Y2Co2Ta (P4/mbm) by ML-r²SCAN+rVV10 → colour parameter L* 80.3
GaCu3Cr (P2_1/m) by ML-r2SCAN meta-GGA → colour parameter L* 80.8